Estimated by a model fitted to DFT

compound  space group  case  method  remark  result
bulk 2H-WS2  -  Ta on W's site next to interstitial Ni  ML-HSE06  -  binding energy (Fermi level at mid-gap) 0.5 eV
wurtzite BeO  P63mc  F_O-Zr_Be pair  ML-predicted HSE06  -  stabilization energy of the pair in F_O(-1) + Zr_Be(-2) → F_O–Zr_Be(-3) 3.64 eV
monoclinic ZrO2  -  complex of Ca at a Zr site and Se in place of one O atom  ML-predicted HSE06  -  complex binding energy, Ca_Zr(-2) + Se_O(0) → Ca_Zr–Se_O(-2) 0.3 eV
4H-SiC  -  As on C's site next to a vacancy of C  ML-HSE06  -  stabilization energy of the pair in As_C(+1) + v_C(+1) → As_C–v_C(+2) 0.38 eV
fluorite CeO2  -  1NN complex of a single O vacancy with a vacant O site  estimated HSE06  shallow levels aren't counted  +3/+2 charge-state transition energy above the VBM 2.51 eV
HfZrO4  Pc  Mn_Zr substitution paired with a C_i interstitial, an ordered alloy  estimated HSE06  shallow levels aren't counted  thermodynamic charge transition level (-1/-2) from the valence band 3.72 eV
2H-MoS2  -  complex of silver on the molybdenum site and chlorine at a sulfur site  ML-estimated HSE06  -  binding energy (Fermi level at the valence band's top) 0.78 eV
zinc-blende SiGe  F-43m  V_Ge defect immediately neighbouring Fe substituting for Si, an ordered alloy  ML-HSE06  shallow levels aren't counted  0/-1 transition level relative to the CBM (downward) 0.76 eV
zinc-blende GaP  -  Si in place of one Ga atom paired with a F interstitial  estimated HSE06  shallow levels aren't counted  depth of the +2/0 level below the CBM 2.22 eV
ferroelectric orthorhombic HfO2  -  nearest-neighbor pair of a Li_i interstitial and substitutional Mg on the Hf sublattice  ML-predicted HSE06  -  binding energy (positive if they attract) (Fermi level at the conduction band's bottom) 0.15 eV
hafnon (HfSiO4)  -  complex of boron on the silicon site and substitutional niobium on the hafnium sublattice  ML-estimated HSE06  -  binding energy of the complex formed via B_Si(-1) + Nb_Hf(0) → B_Si–Nb_Hf(-1) 0.15 eV
BN  No. 216  defect pair of an interstitial vanadium atom and a B-site vacancy  ML-hybrid DFT (HSE06)  shallow levels aren't counted  trap level Et − Ev (+/0) 2.17 eV
zinc-blende GaAs  -  Sr in place of one Ga atom next to an extra, interstitial Fe atom  estimated HSE06  shallow levels aren't counted  0/-1 ionization level above the VBM 1.08 eV
A-La2O3  -  nearest-neighbor pair of substitutional zirconium on the lanthanum sublattice and boron on the lanthanum site  surrogate HSE06  shallow levels aren't counted  +3/+2 level relative to the VBM 0.49 eV
wurtzite GaN  -  complex of a fluorine atom occupying a nitrogen site and substitutional sulfur on the nitrogen sublattice  ML-HSE06  -  binding energy of the complex formed via F_N(0) + S_N(+1) → F_N–S_N(+1) 0.69 eV
zinc-blende GaSb  -  Y on Ga's site next to interstitial H  ML-HSE06  shallow levels aren't counted  ε(+1/-1) above the valence band maximum 0.48 eV